Estimates from a network trained on simulations (not first-principles results)

TiO2-terminated cubic perovskite-structured BaTiO3(001)/Li(110) interface; ML-r²SCAN+rVV10 with HSE06 band edges; electron barrier -0.22 eV
Nb(110) on Ca-ended CaTiO3(010) (orthorhombic perovskite structure); ML-r²SCAN+rVV10 with HSE06 band edges; electron barrier 0.20 eV
La-terminated X1 oxyorthosilicate-structured La2SiO5(010)/Pt(111) interface; ML-r²SCAN+rVV10 with HSE06 band edges; electron barrier 3.38 eV
Pt(111) on TiO2(100) (rutile structure); ML-r²SCAN+rVV10 with HSE06 band edges; electron barrier 0.58 eV
rhombohedral oxyfluoride-structured YOF(0001)/Pt(001) interface; ML-r²SCAN+rVV10 with HSE06 band edges; electron barrier 4.26 eV
litharge-structured PbO(001)/Al(001) interface; ML-r²SCAN+rVV10 with HSE06 band edges; electron barrier 0.99 eV
Pt3Sn(111) on ZrO2(111) (baddeleyite structure); ML-r²SCAN+rVV10 with HSE06 band edges; electron barrier 1.85 eV
RuAl(110) on Ga2O3(010) (β-gallia structure); ML-r²SCAN+rVV10 with HSE06 band edges; electron barrier 0.81 eV
CuAu(101) on La2SiO5(100) (X1 oxyorthosilicate structure); ML-r²SCAN+rVV10 with HSE06 band edges; electron barrier 3.19 eV
wurtzite-structured AlN(11−20)/Ce(001) interface; ML-r²SCAN+rVV10 with HSE06 band edges; electron barrier 2.35 eV
spinel-structured MgGa2O4(001)/Nb(110) interface; ML-r²SCAN+rVV10 with HSE06 band edges; electron barrier 0.85 eV
matlockite-structured BiOCl(001)/Mo(110) interface; ML-r²SCAN+rVV10 with HSE06 band edges; electron barrier -0.10 eV
GeO2(0001) (quartz type)/Sn(100) interface; ML-r²SCAN+rVV10 with HSE06 band edges; electron barrier 0.28 eV
rock salt-structured CaO(001)/Ti(0001) interface; ML-r²SCAN+rVV10 with HSE06 band edges; electron barrier 1.04 eV
zircon-structured ZrSiO4(100)/Co(0001) interface; ML-r²SCAN+rVV10 with HSE06 band edges; electron barrier 2.13 eV
Cr(110) on BeO(11−20) (wurtzite structure); ML-r²SCAN+rVV10 with HSE06 band edges; electron barrier 4.85 eV
rutile-structured MgF2(110)/Tl(0001) interface; ML-r²SCAN+rVV10 with HSE06 band edges; electron barrier 2.09 eV
La(111) on CaWO4(112) (scheelite structure); ML-r²SCAN+rVV10 with HSE06 band edges; electron barrier 0.80 eV
ZrO2(−111) (baddeleyite type)/TiN(001) interface; ML-r²SCAN+rVV10 with HSE06 band edges; electron barrier 0.95 eV
molybdite-structured MoO3(100)/Pd(111) interface; ML-r²SCAN+rVV10 with HSE06 band edges; electron barrier 0.40 eV
Re(0001) on LiF(001) (rock salt structure); ML-r²SCAN+rVV10 with HSE06 band edges; electron barrier 6.38 eV
β-YF3-structured YF3(111)/Pb(001) interface; ML-r²SCAN+rVV10 with HSE06 band edges; electron barrier 4.05 eV
Ga(010) on B2O3(01−11) (trigonal boria structure); ML-r²SCAN+rVV10 with HSE06 band edges; electron barrier 3.46 eV
rutile-structured SnO2(101)/La(111) interface; ML-r²SCAN+rVV10 with HSE06 band edges; electron barrier -0.43 eV
zircon-structured ScPO4(100)/Al(111) interface; ML-r²SCAN+rVV10 with HSE06 band edges; electron barrier 1.55 eV
β-NaFeO2-structured MgSiN2(100)/Ag(111) interface; ML-r²SCAN+rVV10 with HSE06 band edges; electron barrier 3.44 eV
AgMg(110) on CaZrO3(001) (orthorhombic perovskite structure); ML-r²SCAN+rVV10 with HSE06 band edges; electron barrier 1.31 eV
Mg-terminated cubic perovskite-structured KMgF3(001)/Au(111) interface; ML-r²SCAN+rVV10 with HSE06 band edges; electron barrier 5.48 eV
scheelite-structured CaWO4(001)/NiAl(110) interface; ML-r²SCAN+rVV10 with HSE06 band edges; electron barrier 1.07 eV
ilmenite-structured MgTiO3(10−14)/Rh(111) interface; ML-r²SCAN+rVV10 with HSE06 band edges; electron barrier 1.54 eV
BaO-terminated cubic perovskite-structured BaTiO3(001)/Pt(001) interface; ML-r²SCAN+rVV10 with HSE06 band edges; electron barrier 1.92 eV
BN(110) (zinc blende type)/Pt(111) interface; ML-r²SCAN+rVV10 with HSE06 band edges; electron barrier 3.25 eV